Machine-learning estimates for materials that may not exist.

Q: What does ML-r2SCAN on a learned potential's paths give for O vacancy (Vac_O) diffusion in BaYbErO₄ (space group Pbcn) (ion charge: -2, path: the easiest)?
A: The migration barrier is 0.75 eV.

Task: estimate the ML-HSE06 with spin-orbit coupling where it matters, over all directions result for KSrBiWO₆ (space group P4₂/nnm).
Answer: electron effective mass m* 0.63 m_0

Task: estimate the ML model of a dielectric-dependent hybrid + spin-orbit coupling result for PbHfₓTi₁₋ₓO₃ (x = 0.75)/SrZrₓSn₁₋ₓO₃ (x = 0.75) on NaNbO₃(001) (remark: this method failed a lab check).
Answer: E_c(SrZr₀.₇₅Sn₀.₂₅O₃) - E_c(PbHf₀.₇₅Ti₀.₂₅O₃) 1.94 eV

Q: What does ML-r2SCAN meta-GGA give for Ti₆Fe₁₅Co₈Ge₄ (space group Amm2)?
A: The bulk modulus B_0 is 163 GPa.

Q: What does an ML model of the study of a defect (r2SCAN, against HSE06's band edges) give for a Kr interstitial (Krᵢ) in Y₂TiO₅ (space group Pnma) (remark: further charges may be stable)?
A: The defect formation enthalpy at mid-gap E_F under the growth conditions most favourable to the defect is 3.77 eV.

Q: What does ML-r2SCAN+rVV10 with HSE06 band edges give for hexagonal TaS₂(0001) on top of tetragonal CdSiAs₂(110) (remark: this method failed a lab check)?
A: The Φ_Bn is 1.10 eV.

Q: What does ML-r2SCAN+rVV10 give for a neutral Mg vacancy defect (Vac_Mg) in Mg₂RuGe (space group Fm3̄m) (magnesium chemical potential at its upper limit)?
A: The E_form is -0.10 eV.

Task: estimate the ML-DFT-LDA result for Ba2Zn2Si5 (space group I4mm).
Answer: shear modulus μ 42.8 GPa

Q: What does ML-r2SCAN+rVV10 give for the chalcopyrite CaGeN₂(001)/hexagonal perovskite Ba₅Ta₄O₁₅(0001) interface (remark: this method failed a lab check)?
A: The work of separation per unit area is 1.04 J/m2.

Q: What does ML-r2SCAN meta-GGA give for Y₂CoPd (space group P4/mmm)?
A: The bulk modulus B_0 is 86 GPa.

Task: estimate the ML-HSE06 hybrid DFT result for K₃Sr(SeZn)(CO₃) (space group P3).
Answer: predicted energy gap 2.01 eV

Task: estimate the ML-r2SCAN meta-GGA result for non-crystalline Hf₀.₈₅Sr₀.₁₅OxNy (N/(N+O) = 0.41) (remark: a learned potential made the glass).
Answer: static dielectric constant 21.2